Calculated results with some random noise added

compound  symmetry  system  theory  E_b for F_O• + H_i• ⇌ (F_O–H_i)•• (positive if bound) [eV]
o-hafnium dioxide  Pca21, orthorhombic  F-H pair (F_O–H_i)  approximate HSE  -0.3